Crystal & Symmetry & Case & Theory & Remark & Result \\
\hline
AIS(110) slab & Fd$\bar{3}$m & - & ML-r²SCAN+rVV10 & - & surface energy σ 0.67 J m-2 \\
Ge(SO$_3$)$_2$ & P2$_1$/c & missing sulfur atom, at the chemical potential limit most favorable to the defect & ML-r²SCAN with HSE06 band edges & further charges may be stable & formation energy for E$_F$ in the middle of the band gap 4.02 eV \\
InAl2P3 & Cc & P vacancy & ML-DD-RSH-CAM & further charges may be stable & charge-state transition level (+/0) referenced to the VBM 1.57 eV \\
Ag$_2$Al$_2$Te$_3$S & C2 & - & ML-DD-r²SCANH with spin-orbit coupling & - & predicted E$_{gap}$ 2.34 eV \\
InSi$_3$/a-HfO$_2$, with 7 interfacial O atoms per nm² & - & - & ML-r2SCAN & a learned potential made the glass; this method failed a lab check & effective workfunction Φ$_{eff}$ 3.98 eV \\
ZnIn$_3$(221) slab & Pm$\bar{3}$m & - & ML-r2SCAN & - & surface energy σ 0.35 J m-2 \\
K2ZnZrS4 & Cm & (31-1) surface & ML-RPBE & - & energy of hydrogen adsorption with the revised Perdew–Burke–Ernzerhof (RPBE) functional 0.75 eV \\
BiAgCaF6 & #8 & - & ML-r2SCAN & - & formation energy per atom -2.80 eV/atom \\
ZrN3 & P63mc & - & ML-r2SCAN & - & low-frequency dielectric constant 21.4 \\
LiSr$_3$RuO$_6$ & R$\bar{3}$c & - & ML-HSE06 & - & ε$_∞$ 4.26 \\
a-SnO$_2$–In$_2$O$_3$–MgO (60 mol% SnO$_2$, 25 mol% In$_2$O$_3$, 15 mol% MgO) & - & - & ML-r2SCAN & a learned potential made the glass & static dielectric constant 15.0 \\
Sn$_4$As$_2$Se & Pmmn & - & ML-r²SCAN+rVV10 & - & shear modulus μ 24.3 GPa \\